{"compound": "RaAu2S2", "space_group": "#88", "method": "ML-GW (G0W0@HSE06)", "predicted band gap [eV]": 3.28}
{"compound": "Gd6WO12", "space_group": "#148", "system": "(11-20) face, from the bulk band edges", "method": "ML-r2SCAN", "ionization potential [eV]": 4.07}